Learned estimates of DFT results for possibly hypothetical materials (not simulated directly).

Task: estimate the ML-r2SCAN, averaged at 300 K, over all directions result for Sr2CdO3 [Immm].
Answer: average hole effective mass 1.19 m₀